crystal, symmetry, functional, electronic dielectric constant
Cs7NaNb8O16F16, #6, ML-r2SCANh, 3.08